Machine-learning estimates, not calculations

[ML-HSE06] zinc blende ZnSe, nearest-neighbor F_Se–Ta_Zn pair: binding energy of the complex (E_F = E_v + E_g/2, energy cost of separating the pair) = -0.11 eV
[ML-HSE06] zinc blende GaAs, nearest-neighbor Al_Ga–Be_i pair: binding energy of the complex ((Al_Ga–Be_i)⁰ from Al_Ga⁰ + Be_i⁰, energy cost of separating the pair) = 0.15 eV
[estimated HSE06] β-Si3N4, nearest-neighbor Zr_Si–Mn_i pair: binding energy of the complex ((Zr_Si–Mn_i)⁻¹ from Zr_Si⁻¹ + Mn_i⁰, energy cost of separating the pair) = 1.05 eV
[ML-predicted HSE06] HfO2 (Pca21), Al on Hf's site next to S on O's site: binding energy of the complex ((Al_Hf–S_O)⁻¹ from Al_Hf⁻¹ + S_O⁰, energy cost of separating the pair) = 1.08 eV
[ML-predicted HSE06] beta-Ga2O3 (C2/m, #12), nearest-neighbor H_i–Na_i pair: binding energy of the complex ((H_i–Na_i)⁰ from H_i⁺¹ + Na_i⁺¹ + 2 e⁻, energy cost of separating the pair) = 0.01 eV
[ML-HSE06] 4H-SiC (P63mc, #186), nearest-neighbor Be_i–N_i pair: binding energy of the complex ((Be_i–N_i)⁺² from Be_i⁺² + N_i⁰, energy cost of separating the pair) = 1.5 eV
[ML-predicted HSE06] rhombohedral LaAlO3 (R-3c, #167), nearest-neighbor Li_Al–Mg_Al pair: binding energy of the complex ((Li_Al–Mg_Al)⁺¹ from Li_Al⁺¹ + Mg_Al⁰, energy cost of separating the pair) = 0.58 eV
[surrogate HSE06] cubic Y2O3 (Ia-3), Ge on Y's site next to La on Y's site: binding energy of the complex ((Ge_Y–La_Y)⁺² from Ge_Y⁺¹ + La_Y⁺¹, energy cost of separating the pair) = 0.36 eV
[estimated HSE06] InGaZnO4 (P2/m, #10), nearest-neighbor Fe_Zn–Mg_Zn pair, an ordered alloy: binding energy of the complex ((Fe_Zn–Mg_Zn)⁺¹ from Fe_Zn⁺¹ + Mg_Zn⁰, energy cost of separating the pair) = 0.03 eV
[estimated HSE06] zinc blende AlAs (F-43m, #216), nearest-neighbor La_Al–N_As pair: binding energy of the complex ((La_Al–N_As)⁰ from La_Al⁰ + N_As⁰, energy cost of separating the pair) = 0.75 eV
[ML-predicted HSE06] 2H-MoS2 (P63/mmc), interstitial C next to interstitial Li: binding energy of the complex ((C_i–Li_i)⁻¹ from C_i⁻¹ + Li_i⁺¹ + e⁻, energy cost of separating the pair) = 1.04 eV
[ML-estimated HSE06] diamond cubic Si (Fd-3m, #227), pair made of a vanadium substitutional and the Li interstitial: binding energy of the complex (E_F = E_v + E_g/2, energy cost of separating the pair) = 0.33 eV
[estimated HSE06] bixbyite In2O3, nearest-neighbor Be_In–F_i pair: binding energy of the complex ((Be_In–F_i)⁻² from Be_In⁻¹ + F_i⁻¹, energy cost of separating the pair) = -0.22 eV
[estimated HSE06] wurtzite ZnO, nearest-neighbor Ga_O–Sr_Zn pair: binding energy of the complex ((Ga_O–Sr_Zn)⁻¹ from Ga_O⁻¹ + Sr_Zn⁰, energy cost of separating the pair) = -0.03 eV
[ML-predicted HSE06] cubic diamond (C), nearest-neighbor Cr_C–S_C pair: binding energy of the complex ((Cr_C–S_C)⁻¹ from Cr_C⁻¹ + S_C⁰, energy cost of separating the pair) = 2.62 eV
[ML-HSE06] ZB InP, nearest-neighbor B_In–Mo_In pair: binding energy of the complex ((B_In–Mo_In)⁰ from B_In⁰ + Mo_In⁰, energy cost of separating the pair) = 0.04 eV
[ML-estimated HSE06] wurtzite AlN, nearest-neighbor Ca_Al–Mn_Al pair: binding energy of the complex ((Ca_Al–Mn_Al)⁰ from Ca_Al⁻¹ + Mn_Al⁺¹, energy cost of separating the pair) = 0.84 eV
[ML-estimated HSE06] CuAu-type InGaAs2, nearest-neighbor Sn_In–Zr_In pair, an ordered alloy: binding energy of the complex ((Sn_In–Zr_In)⁺² from Sn_In⁺¹ + Zr_In⁺¹, energy cost of separating the pair) = -0.27 eV
[ML-estimated HSE06] hexagonal La2O3, nearest-neighbor Ga_O–V_O pair: binding energy of the complex ((Ga_O–V_O)⁺⁷ from Ga_O⁺⁵ + V_O⁺², energy cost of separating the pair) = -0.88 eV
[ML-predicted HSE06] hexagonal GaN, nearest-neighbor Na_Ga–V_Ga pair: binding energy of the complex ((Na_Ga–V_Ga)⁺¹ from Na_Ga⁰ + V_Ga⁺¹, energy cost of separating the pair) = 2.65 eV
[ML-HSE06] low quartz (SiO2), nearest-neighbor P_O–V_Si pair: binding energy of the complex ((P_O–V_Si)⁻¹ from P_O⁻¹ + V_Si⁰, energy cost of separating the pair) = 7.56 eV
[ML-estimated HSE06] CaF2 (Fm-3m, #225), nearest-neighbor Al_Ca–Sc_Ca pair: binding energy of the complex ((Al_Ca–Sc_Ca)⁰ from Al_Ca⁰ + Sc_Ca⁰, energy cost of separating the pair) = 0.99 eV
[ML-estimated HSE06] antiferrodistortive SrTiO3, pair made of a substitutional Al impurity at the Sr site and the vanadium interstitial: binding energy of the complex ((Al_Sr–vanadium_i)⁺⁴ from Al_Sr⁺¹ + vanadium_i⁺³, energy cost of separating the pair) = 0.67 eV
[ML-predicted HSE06] MgO (Fm-3m), Cl on O's site next to P on Mg's site: binding energy of the complex ((Cl_O–P_Mg)⁺² from Cl_O⁺¹ + P_Mg⁺¹, energy cost of separating the pair) = 0.24 eV